compound	symmetry	system	functional	remark	result
Tb₂Mn(SO₄)₂(TeO₃)₂	P-1	at 300 K	ML-r²SCAN	-	phonon thermal diffusivity 0.7 mm²/s
Zn₃₅Co₃Ag₁₄Rh₈	P-42m	-	ML-r²SCAN	-	elastic tensor component C33 158 GPa
Y6Si2PSe3	Pc	-	ML-r²SCAN	-	density ρ 4.9 g/cc
Zr₆BiSb	Pm-3	-	ML-r²SCAN	-	reflectivity for light of wavelength 650 nm 58 %
glassy Hf-N-H-Ni (27 at.% N, 25 at.% H and 9 at.% Ni, balance Hf, 2.278 g/cc)	-	-	ML-r2SCAN+rVV10	a learned potential made the glass	average bond length 2.13 Å
C₁₅H₁₄CoF₂O₄	P-1	-	ML-r2SCAN+rVV10	-	V/N 9.5 Å^3/atom
Ta₂InC	R-3m	-	ML-r²SCAN	-	density of states at the Fermi level 0.44 per eV per atom
Cs₂RbAg₂H₇	I4/mmm	-	ML-r²SCAN	-	interband part of Im ε(ω) at a photon energy of 0.75 eV 6